Estimated by a model fitted to DFT

I4/mmm Mn3Ga(001)/Cmcm ZrSi2(001) interface by ML-estimated r2SCAN+rVV10 -> work per unit area to separate the interface into two free surfaces 3.21 J/m^2
Fm-3m Co2MnSi(111)/P63/mmc Ti3SiC2(0001) interface by ML-estimated r2SCAN+rVV10 -> work per unit area to separate the interface into two free surfaces 4.97 J/m^2
Fm-3m Pt(111)/P63/mmc LiO(0001) interface by ML-estimated r2SCAN+rVV10 (remark: this method failed a lab check: work of separation) -> work per unit area to separate the interface into two free surfaces 1.16 J/m^2
Pmc21 AlGaN2(100) [wurtzite (11-20)] on Cmc21 Zn2PN3(100) by ML-estimated r2SCAN+rVV10 -> work per unit area to separate the interface into two free surfaces 4.17 J/m^2
R-3m RbLuSe2(0001)/Pnnm CaBr2(010) interface by ML-estimated r2SCAN+rVV10 -> work per unit area to separate the interface into two free surfaces 0.16 J/m^2
Pm-3m SrTiO3(100) on Fm-3m KI(100) by ML-estimated r2SCAN+rVV10 -> work per unit area to separate the interface into two free surfaces 0.4 J/m^2
P63/mmc Ti3Al(10-10) on Cmcm ZrSi(001) by ML-estimated r2SCAN+rVV10 -> work per unit area to separate the interface into two free surfaces 3.25 J/m^2
Fm-3m Co2FeAl(110)/Fm-3m PbTe(110) interface by ML-estimated r2SCAN+rVV10 (remark: this method failed a lab check: work of separation) -> work per unit area to separate the interface into two free surfaces 1.45 J/m^2
P-6m2 WC(10-10)/P21/c NdS2(100) interface by ML-estimated r2SCAN+rVV10 (remark: this method failed a lab check: work of separation) -> work per unit area to separate the interface into two free surfaces 1.62 J/m^2
Pmmn Cu3Al(001)/C2/c Cu6Sn5(110) interface by ML-estimated r2SCAN+rVV10 -> work per unit area to separate the interface into two free surfaces 2.54 J/m^2
I4/mmm TaNi2(001)/P63/mmc Ti2AlC(0001) interface by ML-estimated r2SCAN+rVV10 -> work per unit area to separate the interface into two free surfaces 4.92 J/m^2
P21/m Ta2Se3(10-1)/P-3m1 Ba3MgNb2O9(11-20) interface by ML-estimated r2SCAN+rVV10 (remark: this method failed a lab check: work of separation) -> work per unit area to separate the interface into two free surfaces 1.01 J/m^2
Fm-3m Co2FeAl(110)/Pm-3m YMg(100) interface by ML-estimated r2SCAN+rVV10 -> work per unit area to separate the interface into two free surfaces 3.12 J/m^2
P63/mmc Pt2Si3(0001)/P42/mnm IrO2(101) interface by ML-estimated r2SCAN+rVV10 -> work per unit area to separate the interface into two free surfaces 3.14 J/m^2
Pm-3m RuAl(110)/P6/mmm NbB2(10-11) interface by ML-estimated r2SCAN+rVV10 -> work per unit area to separate the interface into two free surfaces 4.28 J/m^2
P4/nmm Ta2Se(001)/Fm-3m TaC(100) interface by ML-estimated r2SCAN+rVV10 -> work per unit area to separate the interface into two free surfaces 0.85 J/m^2